Surrogate-model predictions

formula, theory, remark, result
zirconium(101̄1) deposited on lead selenide (110), estimated r2SCAN+rVV10, this method failed a lab check: work of separation, work of separation per unit area 2.32 J/m²
I4/mcm Zr2Ni(101) on Fm-3m ScSe(100), estimated r2SCAN+rVV10, -, work of separation per unit area 1.58 J/m²
hafnium monosilicide (110) deposited on tungsten disilicide (001), estimated r2SCAN+rVV10, -, work of separation per unit area 2.86 J/m²
tetrapalladium sulfide (100) deposited on dirhodium phosphide (110), estimated r2SCAN+rVV10, -, work of separation per unit area 3.13 J/m²
TiAlN₂(001) [rock salt (100)] deposited on copper aluminum disulfide (110), estimated r2SCAN+rVV10, this method failed a lab check: work of separation, work of separation per unit area 1.11 J/m²
P63/mmc Nb2GaC(0001) on Pm-3m Fe4N(111), estimated r2SCAN+rVV10, -, work of separation per unit area 5.19 J/m²
LaRh(010) deposited on ruthenium diboride (110), estimated r2SCAN+rVV10, -, work of separation per unit area 2.79 J/m²
bismuth oxide (010) with an indium(101) overlayer, estimated r2SCAN+rVV10, this method failed a lab check: a work of adhesion's change between two substrates, interface separation energy 0.59 J/m²
yttrium platinum antimonide (110) deposited on barium stannate (110), estimated r2SCAN+rVV10, -, work of separation per unit area 1.9 J/m²
Fm-3m Ag(111) on R-3c PrAlO3(10-14), estimated r2SCAN+rVV10, this method failed a lab check: work of separation, work of separation per unit area 0.75 J/m²
CaTi₂O₄(010) deposited on ThIr₅(112̄1), estimated r2SCAN+rVV10, -, work of separation per unit area 2.91 J/m²
C2/m NbSb2(10-1) on Pm-3n Nb3Sn(100), estimated r2SCAN+rVV10, -, work of separation per unit area 2.43 J/m²